HfO₂–largely disordered CoTi interface | ML-r²SCAN (remark: a learned potential made the glass; this method failed a lab check) | effective work function: 3.77 eV
AlSc on amorphous HfO2 | ML-r²SCAN (remark: a learned potential made the glass; this method failed a lab check) | effective work function: 3.39 eV
SnLu on amorphous SiO2 | ML-r²SCAN (remark: a learned potential made the glass; this method failed a lab check) | effective work function: 3.68 eV
Al₂O₃–crystalline Ti₃AlN₄ interface, interfacial oxygen 7 nm⁻² | ML-r²SCAN (remark: a learned potential made the glass; this method failed a lab check) | effective work function: 5.77 eV
Al₂O₃–largely disordered Ir₃Sr interface, interfacial oxygen 7 nm⁻² | ML-r²SCAN (remark: a learned potential made the glass; this method failed a lab check) | effective work function: 4.28 eV
HfO₂–crystalline W₃YC₄ interface | ML-r²SCAN (remark: a learned potential made the glass; this method failed a lab check) | effective work function: 3.92 eV
ZrO₂–crystalline AlN interface | ML-r²SCAN (remark: a learned potential made the glass; this method failed a lab check) | effective work function: 3.69 eV
ZrO₂–largely disordered PbZr interface, interfacial oxygen 4.5 nm⁻² | ML-r²SCAN (remark: a learned potential made the glass; this method failed a lab check) | effective work function: 3.70 eV
SiO₂–Ti₃Mg interface | ML-r²SCAN (remark: a learned potential made the glass; this method failed a lab check) | effective work function: 3.39 eV
Al₂O₃–crystalline Cr₃Pt interface | ML-r²SCAN (remark: a learned potential made the glass; this method failed a lab check) | effective work function: 4.54 eV
Al₂O₃–Ru₃W interface | ML-r²SCAN (remark: a learned potential made the glass; this method failed a lab check) | effective work function: 4.43 eV
HfO₂–CaTi interface | ML-r²SCAN (remark: a learned potential made the glass; this method failed a lab check) | effective work function: 3.27 eV
HfO₂–AuCo interface, interfacial oxygen 7 nm⁻² | ML-r²SCAN (remark: a learned potential made the glass; this method failed a lab check) | effective work function: 5.79 eV
crystalline HfNbN2 on amorphous ZrO2 | ML-r²SCAN (remark: a learned potential made the glass; this method failed a lab check) | effective work function: 3.82 eV
Al₂O₃–TiSi₃ interface, interfacial oxygen 4.5 nm⁻² | ML-r²SCAN (remark: a learned potential made the glass; this method failed a lab check) | effective work function: 4.23 eV
Al₂O₃–HfV interface | ML-r²SCAN (remark: a learned potential made the glass; this method failed a lab check) | effective work function: 3.60 eV